Wherever a method is named below, the value is a machine-learned estimate of what it would give, not a calculation or measurement. Some random noise has been added.

ML-HSE06 puts the binding energy (positive if they attract) (between neutral defects) for a pair made of Re incorporated on the Ga sublattice and As incorporated on the Ga sublattice in GaN at 0.2 eV.
Evaluating the interface segregation energy (referenced to the dopant inside the semiconductor, negative if the best interface site attracts it) for an interstitial Cl atom at an interface site in the LaGe/Si(110) stack (remark: an idealized interface) with ML-r²SCAN gives -2.6 eV.
Method: ML-r2SCAN+rVV10; property: work of separation (relaxed separated slabs minus the joined interface, per unit area, with the impurity on its preferred side); structure: the Ru(0001)/CdF₂(111) stack with 0.85 ML of F between the layers (remark: this method failed a lab check: a work of adhesion's change between two substrates); value: 0.6 J m⁻².
Question: For interstitial C at the interface that Si(110) forms with YZn (remark: an idealized interface), what is the best-site segregation energy in ML-r²SCAN? Answer: about -2.18 eV.
The short answer is that the ML-HSE06 interstitial trapping energy (energy before capture minus energy after, neutral charge states throughout) for the defect in elemental silicon-I made by adding an extra H atom between lattice sites to a monovacancy with one Se substituted in its first shell is 2.8 eV.
Note that the ML-HSE06 pairwise binding energy for an extra Zr atom on the monolayer and Ca occupying one Mo site in adjacent positions in the MoSe₂ monolayer lattice (remark: all defects neutral) is 4.4 eV.
We report the ML-HSE06 binding energy (isolated defects minus complex) for neutral pair from neutral constituents for the Fe_{i}-Zr_{i} complex in baddeleyite (zirconium(IV) oxide) as 0.4 eV.
This section concerns the TiN(001)/Hf-terminated HfB₂(0001) interface after the addition of S impurities at 7.8e14 cm⁻² (remark: this method has passed no lab check, and failed one on pairs that react), whose relaxed work of separation (impurity left on the energetically preferred surface) in ML-r2SCAN+rVV10 is 1.0 J m⁻².
